Estimates for ideal, clean interfaces

At the ML-estimated r²SCAN+rVV10 level, the YPd3 (110) (Pm-3m)/V3B2 (201) (P4/mbm) interface shows a work of interfacial separation of 4 J m⁻².
According to ML-estimated r²SCAN+rVV10, the SiO2 (01-11) (P3221)/Ca3PN (110) (Pm-3m) interface has a work of interfacial separation of 1.53 J m⁻².
According to ML-estimated r²SCAN+rVV10, the OsAl2 (001) (I4/mmm)/CuI (100) (F-43m) interface has a work of interfacial separation of 1.18 J m⁻².
At the ML-estimated r²SCAN+rVV10 level, the CoSn2 (101) (I4/mcm)/YSi2 (103) (I41/amd) interface shows a work of interfacial separation of 1.34 J m⁻².
At the ML-estimated r²SCAN+rVV10 level, the Pt3Sn (111)–Ni2Si (101) (Co2Si structure) interface (remark: this method has passed no lab check, and failed one on pairs that react) shows a work of separation (WoS) of 3.36 J m⁻².
At the ML-estimated r²SCAN+rVV10 level, the TiGe2 (111) (Fddd)/TiB (101) (Pnma) interface shows a work of interfacial separation of 3.68 J m⁻².
According to ML-estimated r²SCAN+rVV10, the SrSn (010) (Cmcm)/V2C (010) (Pbcn) interface has a work of interfacial separation of 1.99 J m⁻².
At the ML-estimated r²SCAN+rVV10 level, the CoAl (110)–Ni2B (101) (CuAl2 structure) interface (remark: this method has passed no lab check, and failed one on pairs that react) shows a work of separation (WoS) of 4.24 J m⁻².
At the ML-estimated r²SCAN+rVV10 level, the LaCu2 (0001) (P6/mmm)/Zn2PN3 (100) (Cmc21) interface (remark: this method failed a lab check: work of separation) shows a work of interfacial separation of 1.93 J m⁻².
At the ML-estimated r²SCAN+rVV10 level, P63/mmc WS2(0001) on Fm-3m AgBr(100) shows a work of interfacial separation of 0.36 J m⁻².
According to ML-estimated r²SCAN+rVV10, the TiSb2 (110) (I4/mcm)/BeSiN2 (100) (Pna21) interface (remark: this method failed a lab check: work of separation) has a work of interfacial separation of 1.85 J m⁻².
At the ML-estimated r²SCAN+rVV10 level, Pm-3m TiRe(110) on C2/m SrBi2O4(100) (remark: this method failed a lab check: work of separation) shows a work of interfacial separation of 1.52 J m⁻².
According to ML-estimated r²SCAN+rVV10, the MnAs (10-11) (P63/mmc)/Pr (0001) (P63/mmc) interface has a work of interfacial separation of 2.57 J m⁻².
At the ML-estimated r²SCAN+rVV10 level, the MoTe2 (001) (P21/m)/Fe2B (001) (I4/mcm) interface shows a work of interfacial separation of 1.59 J m⁻².
At the ML-estimated r²SCAN+rVV10 level, the Pt2Si3 (10-10) (P63/mmc)/SmSF (001) (P4/nmm) interface (remark: this method failed a lab check: work of separation) shows a work of interfacial separation of 0.99 J m⁻².
At the ML-estimated r²SCAN+rVV10 level, the IrGe (101) (Pnma)/InN (10-10) (P63mc) interface (remark: this method failed a lab check: work of separation) shows a work of interfacial separation of 2.12 J m⁻².